{"compound": "Mg₂Sc₄Ga₁₂Cu₃Pd₆", "space_group": "Cc, no. 9", "method": "ML-r2SCAN", "formation energy [eV/atom]": -0.6}
{"compound": "hexagonal MoN (101̄0) deposited on tetragonal Ba₂OTe (001)", "method": "ML-r2SCAN+rVV10 with HSE06 band edges", "remark": "this method failed a lab check", "electron barrier [eV]": 0.6}
{"compound": "I4/mcm CuAl2(211) on Fm-3m SnF3(110)", "method": "ML-r2SCAN+rVV10 with HSE06 band edges", "remark": "this method failed a lab check", "electron barrier [eV]": 1.0}
{"compound": "amorphous Ta70Ni30 oxide", "method": "an ML model of a learned potential", "density [g/cm³]": 6.1}
{"compound": "ZrTaOs", "space_group": "Imma, no. 74", "method": "ML-r2SCAN", "plasma frequency [eV]": 4.0}
{"compound": "Ba₂GaSbO₆", "space_group": "R3, no. 146", "method": "ML-r2SCAN+U and HSE06", "static dielectric constant": 17}
{"compound": "amorphous Si–Sb–S (14 at.% Si, 14 at.% Sb and 72 at.% S)", "method": "ML-r2SCAN+D3", "remark": "a learned potential made the glass", "formation energy [eV/atom]": -0.3}
{"compound": "La₂Pd₃Zn(101̄4) surface", "space_group": "R3̄m, no. 166", "method": "ML-r2SCAN", "work function [eV]": 2.9}
{"compound": "NiPd₃Pt₁₂", "space_group": "P4/mmm, no. 123", "method": "ML-r2SCAN", "formation energy [eV/atom]": 0.0}
{"compound": "ordered TaMo₀.₅W₀.₅Pd", "space_group": "I4/mmm, no. 139", "method": "ML-r2SCAN", "estimated band gap [eV]": 0.0}
{"compound": "amorphous Ag92Hf8 oxide", "method": "ML-r2SCAN with HSE06's shift", "remark": "a learned potential made the glass; this method failed a lab check", "estimated Tauc gap [eV]": 1.9}
{"compound": "MnTaO2N", "space_group": "C2", "method": "ML-r2SCAN and r2SCAN+rVV10", "electronic permittivity": 6.3}